Estimates, from a fitted model

Columns: ML-estimated static relative permittivity; ML-estimated enthalpy of formation [eV/atom]; ML-estimated volume per atom [Å³]; ML-estimated energy gap [eV]; ML-estimated total thermal conductivity [W/(cm K)]
KNbS₂O₇, 12.2 -1.98 14.93 3.7 0.019
Zr3SnO8, 22.2 -3.34 11.54 5.0 0.051
ReAgS₄, 11.8 -0.32 19.81 1.2 0.021
LiClO₃, 5.7 -0.78 12.67 8.1 0.017
Rb₇Fe₄F₁₅, 7.1 -2.80 16.93 4.3 0.015
MnCoGa₂B₂S₉, 9.7 -0.77 18.83 2.2 0.027
La₄TmNb₃O₁₅, 25.7 -3.50 13.88 4.1 0.015
Pb₃PH₃Se₂O₁₁, 19.9 -1.35 13.68 4.1 0.009
NiZrNb₂O₈, 24.0 -2.83 11.37 2.9 0.022
BaLa₄W₄N₂O₂₄, 14.7 -2.60 14.06 3.8 0.016
SCl₄, 4.76 -0.30 28.2 3.3 0.013
RbNaMoO₄, 6.1 -2.20 17.63 4.5 0.017
NaPr₆Cu₃BrO₁₅, 20.4 -2.55 13.48 1.9 0.018
LiPNCl₃, 4.97 -1.08 22.0 4.7 0.016
Sm₀.₀₆Yb₀.₉₄TaO₄, 19.8 -3.52 11.95 4.6 0.034
monoclinic HSe₂Sb (P2₁/m), 35.6 -0.13 22.6 1.5 0.016